ML-r2SCAN+rVV10 predicts that Ta2O5-Al2O3-Nb2O5 glass (27 mol% Al2O3 and 10 mol% Nb2O5, balance Ta2O5) (remark: a learned potential made the glass) has a cation coordination number (mean) of 5.3.